GaIn₂Ni₃ (P6̄m2, #187) by ML-DFT-PBEsol -> G 59 GPa
Na₃O₁₅Pt₆Y (C2/m, #12) by ML-DFT-r2SCAN -> G 35.2 GPa
P4Se3 (R3m) by ML-r²SCAN+rVV10 -> G 7.1 GPa
Br₂CsI₂KMg (Pmc2₁, #26) by ML-DFT-r2SCAN -> G 5.7 GPa